A fitted model's guesses (not calculations).

We ran ML-DFT (r2SCAN) on the barium tantalum oxide Ba₂Ta₂O₇ (C2/m, #12) (remark: without LO-TO splitting) and found that its highest Γ-point phonon frequency is 903 cm⁻¹. We ran ML-DFT (r2SCAN) on Ag₂Pd(SeO₄)₂ (P1̄, #2) (remark: without LO-TO splitting) and found that its highest Γ-point phonon frequency is 880 cm⁻¹. We ran ML-hybrid DFT (HSE06) on the neodymium hafnium oxide Nd₂Hf₃O₉ (I4̄m2, #119) (remark: without LO-TO splitting) and found that its highest Γ-point phonon frequency is 771 cm⁻¹. We ran ML-r²SCAN+rVV10 on Fr3CsRb4H8Cl16 (P1) (remark: without LO-TO splitting) and found that its highest Γ-point phonon frequency is 2121 cm⁻¹.